Estimates for ideal, clean interfaces

1. Pt(111) on TaC(110) (rock salt structure): ML-r2SCAN+rVV10 (remark: this method has passed no lab check, and failed one on pairs that react) work of separation 5.29 J/m²
2. CaCu5-type ThIr5(11-21)/orthorhombic Pt2Ge3(201) stack: ML-r2SCAN+rVV10 work of separation 3.59 J/m²
3. C15 MgCu2(100)/tetragonal pentatungsten trisilicide (100) stack: ML-r2SCAN+rVV10 work of separation 3.34 J/m²
4. R-3m LiPb(11-20) on P21/c La2SiO5(100): ML-r2SCAN+rVV10 (remark: this method failed a lab check: work of separation) work of separation 0.9 J/m²
5. α-Ti3AlC2(0001)/tetragonal CsAgO(110) stack: ML-r2SCAN+rVV10 (remark: this method failed a lab check: work of separation) work of separation 3.3 J/m²
6. cubic HfW2(100)/bcc niobium(100) stack: ML-r2SCAN+rVV10 work of separation 5.23 J/m²
7. P4/mmm NbIr(100) on P-3m1 Ti2O(01-11): ML-r2SCAN+rVV10 work of separation 4.29 J/m²
8. hcp osmium(10-10)/orthorhombic bismuth metasilicate (110) stack: ML-r2SCAN+rVV10 (remark: this method failed a lab check: work of separation) work of separation 1.89 J/m²
9. P63/mmc Zn(0001) on Pm-3m YMg(100): ML-r2SCAN+rVV10 work of separation 2.32 J/m²
10. tetragonal CuBSe2(103)/tetragonal rubidium tetrafluoroaluminate (100) stack: ML-r2SCAN+rVV10 work of separation 0.42 J/m²
11. hexagonal hafnium(0001)/B2 YAg(100) stack: ML-r2SCAN+rVV10 work of separation 2.76 J/m²
12. orthorhombic BaPdS2(110)/tetragonal dysprosium oxytelluride (101) stack: ML-r2SCAN+rVV10 work of separation 0.88 J/m²